Crystal & Space group & System & Functional & Remark & Trap level E$_t$ − E$_v$ (0/+) [eV] \\
\hline
AgCuCdSiSe$_4$ & I-4, No. 82 & substitutional Mg impurity at the Cu site & ML-r2SCAN with HSE06 band edges & further charges may be stable & 1.34 \\
ZnSiAs$_2$ (zinc silicon arsenide) & I-42d, No. 122 & interstitial As & ML-r2SCAN with HSE06 band edges & further charges may be stable & 0.76 \\
K$_2$Cu$_2$Pt$_3$S$_8$ & C2/m, No. 12 & substitutional Mg impurity at the Cu site & ML-r2SCAN+rVV10 with HSE06 band edges & further charges may be stable & 1.27 \\
ZrSnS$_3$ & Pnma, No. 62 & substitutional In impurity at the Sn site & ML-hybrid DFT (HSE06) & further charges may be stable & 0.64 \\
Y$_2$TeSe$_2$ & Immm, No. 71 & vacant Te site & ML-r2SCAN+rVV10 with HSE06 band edges & further charges may be stable & 1.83 \\
B$_2$Si$_2$O$_7$ & Fd-3m, No. 227 & Si on the B site & ML-hybrid DFT (HSE06) & further charges may be stable & 5.27 \\
SrCu$_6$O$_4$ & Pban, No. 50 & vacant Cu site & ML-hybrid DFT (HSE06) & further charges may be stable & 0.06 \\
monoclinic bismuth titanate & - & substitutional Nb impurity at the Ti site & ML-r2SCAN with HSE06 band edges & further charges may be stable & 3.24 \\
Ag$_2$Cr$_2$O$_7$ (silver dichromate) & P-1, No. 2 & interstitial O & ML-r2SCAN with HSE06 band edges & further charges may be stable & 0.78 \\
Ag$_2$HgGeS$_4$ & Pc, No. 7 & substitutional In impurity at the Hg site & ML-DD-RSH-CAM & further charges may be stable & 1.95 \\
AgIn$_3$P$_2$Se$_2$ & P-4m2, No. 115 & substitutional Sn impurity at the In site & ML-hybrid DFT (HSE06) & further charges may be stable & 0.95 \\
Mg$_3$Te$_2$Se & Cc, No. 9 & substitutional Bi impurity at the Te site & ML-r2SCAN+rVV10 with HSE06 band edges & further charges may be stable & 0.74 \\
TiSe$_3$ (titanium triselenide) & P2$_1$/m, No. 11 & substitutional Cl impurity at the Se site & ML-r2SCAN+rVV10 with HSE06 band edges & further charges may be stable & 0.64 \\
Na$_2$AgSb & Cmcm, No. 63 & Ag on the Sb site & ML-hybrid DFT (HSE06) & further charges may be stable & 0.22 \\
Na$_2$HfSi$_2$O$_7$ & P-1, No. 2 & substitutional W impurity at the Hf site & ML-hybrid DFT (HSE06) & further charges may be stable & 3.62 \\
AgCuAl$_2$S$_4$ & I-42m, No. 121 & substitutional Cl impurity at the Ag site & ML-r2SCAN with HSE06 band edges & further charges may be stable & 0.55 \\
Ge$_2$ON$_2$ & Cmc2$_1$, No. 36 & vacant N site & ML-r2SCAN with HSE06 band edges & further charges may be stable & 2.65 \\
SiSn$_2$Se$_2$S$_2$ & Amm2, No. 38 & substitutional As impurity at the Si site & ML-hybrid DFT (HSE06) & further charges may be stable & 0.74 \\
BaGeF$_6$ (barium hexafluorogermanate) & R-3m, No. 166 & substitutional O impurity at the F site & ML-r2SCAN with HSE06 band edges & further charges may be stable & 1.41 \\
Cs$_2$OsO$_2$Br$_4$ & I4/mmm, No. 139 & substitutional vanadium impurity at the Cs site & ML-hybrid DFT (HSE06) & further charges may be stable & 2.04 \\
Hg$_2$GeO$_4$ & Fddd, No. 70 & substitutional Ca impurity at the Hg site & ML-r2SCAN+rVV10 with HSE06 band edges & further charges may be stable & 0.44 \\
AgVO3 & Cm & Ti on V's site & ML-hybrid DFT (HSE06) & further charges may be stable & 0.45 \\
AgCdTlSe$_3$ & Cm, No. 8 & substitutional Y impurity at the Cd site & ML-hybrid DFT (HSE06) & further charges may be stable & 0.32 \\
Hf$_2$Pd$_2$AlSb & I-42d, No. 122 & substitutional Te impurity at the Sb site & ML-r2SCAN with HSE06 band edges & further charges may be stable & 0.66 \\
ordered MgTe$_{0.75}$S$_{0.25}$ & Pmn2$_1$, No. 31 & interstitial Te & ML-hybrid DFT (HSE06) & further charges may be stable & 0.65 \\
ZnWO$_3$F$_2$ & Cmcm, No. 63 & O on the F site & ML-r2SCAN with HSE06 band edges & further charges may be stable & 0.79 \\
Sc$_2$(SnN$_2$)$_3$ & R-3c, No. 167 & vacant N site & ML-r2SCAN with HSE06 band edges & further charges may be stable & 2.42 \\
MgS (magnesium sulfide) & P6$_3$mc, No. 186 & S on the Mg site & ML-r2SCAN with HSE06 band edges & further charges may be stable & 1.22 \\
Cu$_2$PbIn$_2$S$_5$ & P2$_1$2$_1$2, No. 18 & In on the Pb site & ML-r2SCAN with HSE06 band edges & further charges may be stable & 0.82 \\
BeSnAsP & Cc, No. 9 & vacant Sn site & ML-r2SCAN with HSE06 band edges & further charges may be stable & 0.16 \\
Ge$_2$ZnSnS$_4$ & I-42m, No. 121 & substitutional Th impurity at the Zn site & ML-hybrid DFT (HSE06) & further charges may be stable & 1.00 \\
Ag$_3$TaS$_4$ & P-43m, No. 215 & substitutional Fe impurity at the Ta site & ML-hybrid DFT (HSE06) & further charges may be stable & 0.01 \\